Neural-network predictions for materials that may not exist

compound, symmetry, system, theory, remark, result
Ir₃ZnY₅Se₄S₈, P4/mmm, -, ML-rev-vdW-DF2, -, predicted E_g 0.0 eV
Rh₇Sc₄Te₆, Im3̄m, -, ML-DFT (r2SCAN), -, enthalpy of formation -0.8 eV per atom
single-layer SnSe contacted by PdBi₂, -, -, ML-r2SCAN+rVV10, -, ideal work of separation (unrelaxed) 0.5 J m-2
LaSc0.25Y0.75O3/K0.5Na0.5NbO3 on BiSc0.25In0.75O3(001), -, -, an ML model of a dielectric-dependent hybrid + spin-orbit coupling, this method failed a lab check, conduction-band edge of K₀.₅Na₀.₅NbO₃ above that of LaSc₀.₂₅Y₀.₇₅O₃ -3.6 eV
AmZn₂NaF₈, I422, -, ML-r2SCAN+U, -, enthalpy of formation -3.1 eV per atom
MgSeO4, Pnma, Al on Mg's site, ML-hybrid DFT (HSE06), further charges may be stable, E(+/0) - E_VBM 4.1 eV
Fm-3m SrF2(111) on Pnma Sb2Se3(100), -, -, ML-r2SCAN+rVV10, this method failed a lab check, W_sep 0.2 J m-2
CrPd12Sb3, P4/mmm, -, ML-DFT (r2SCAN), -, enthalpy of formation -0.3 eV per atom
AuCu₂(210) slab, Pnma, -, ML-DFT (r2SCAN), -, electron work function 4.9 eV
Co₆₇Ni₁₃Ta₂₀ glass, -, -, ML-DFT (r2SCAN), a learned potential made the glass, gravimetric density 11.4 g cm⁻³
Li₂K₅Te₂, P4/nmm, -, ML-DFT (r2SCAN), -, modulus of rigidity (G) 4.4 GPa
Cs2PtF6, Fm-3m, -, ML-r2SCAN and r2SCAN+rVV10, -, optical permittivity ε_opt 2.3